Estimated by a model fitted to DFT

| Crystal | Space group | Case | Theory | Result |
|---|---|---|---|---|
| hafnium dioxide (HfO₂) | Pca2₁, orthorhombic | Fe diffusing interstitially, polar orthorhombic, 3+ charge state | surrogate r²SCAN | migration barrier 2.71 eV |
| monoclinic zirconium oxide | P2₁/c, monoclinic | P–Y complex (P_Zr–Y_Zr) | surrogate HSE06 | complex binding energy (positive = bound) for P_Zr³⁻ + Y_Zr¹⁻ → (P_Zr–Y_Zr)⁴⁻ -0.26 eV |
| diamond cubic Si | Fd-3m | interstitial C next to interstitial Na | ML-predicted HSE06 | complex binding energy (positive = bound) for Cᵢ¹⁻ + Naᵢ¹⁺ → (Cᵢ–Naᵢ)⁰ 1.07 eV |
| wurtzite gallium(III) nitride | P6₃mc, hexagonal | Mn–K complex (Mn_Ga–Kᵢ) | ML-predicted HSE06 | complex binding energy (positive = bound) for neutral defects 2.31 eV |